Values estimated by a neural network for known or invented materials (not first-principles results)

Sc2HfCoAs4 (scandium hafnium cobalt arsenide) (P2/m) by ML-DFT-r2SCAN => P-wave velocity VP 5.16 km/s
Ca3AlGa2Rh intermetallic (P4/mmm) by ML-DFT-r2SCAN => P-wave velocity VP 4.78 km/s
Mg5MnSe6 (magnesium manganese selenide) (C2/m) by ML-r2SCAN+rVV10 => P-wave velocity VP 5.41 km/s
AsFeO6Pt (P63) by ML-r2SCAN+U => P-wave velocity VP 6.60 km/s
Ho8NbCrBi4 (P2/m) by ML-DFT-r2SCAN => P-wave velocity VP 3.30 km/s
Ti2MoPd intermetallic (Fm-3m) by ML-DFT-r2SCAN => P-wave velocity VP 6.04 km/s
GeOPZr (Pmc21) by ML-DFT-r2SCAN => P-wave velocity VP 5.57 km/s
LuCu2VO6 (lutetium copper vanadium oxide) (P-1) by ML-DFT-r2SCAN => P-wave velocity VP 5.24 km/s
Zr3Al2N (zirconium aluminum nitride) (P4132) by ML-DFT-r2SCAN => P-wave velocity VP 6.93 km/s
Ba2SrPt6N4O9 (Pmm2) by ML-DFT-r2SCAN => P-wave velocity VP 4.18 km/s
Cr8NbSi2 (C2/m) by ML-DFT-r2SCAN => P-wave velocity VP 6.14 km/s
Ta2NbNi3 intermetallic (Pmma) by ML-DFT-r2SCAN => P-wave velocity VP 5.11 km/s
WRuZn (P4/nmm) by ML-DFT-r2SCAN => P-wave velocity VP 5.18 km/s
YAg2Zn4 intermetallic (I4/mmm) by ML-DFT-r2SCAN => P-wave velocity VP 4.19 km/s
MnPdAl2 intermetallic (I4/mmm) by ML-DFT-r2SCAN => P-wave velocity VP 5.63 km/s
Sr4PtAg3 intermetallic (P4/mmm) by ML-DFT-r2SCAN => P-wave velocity VP 3.07 km/s